ML estimates for known or invented materials

LiGaS₂ (Pna2₁, no. 33) | ML-DFT (r2SCAN) | average LTC at 300 K excluding isotope scattering, from r2SCAN Boltzmann transport calculations 12.1 W m⁻¹ K⁻¹
AgZn₂AlTe₄ (I4̄2m, no. 121), Sb dopant on a Te site | ML-hybrid DFT (HSE06) (remark: further charges may be stable) | (1-/0) thermodynamic transition level above the valence band edge 0.53 eV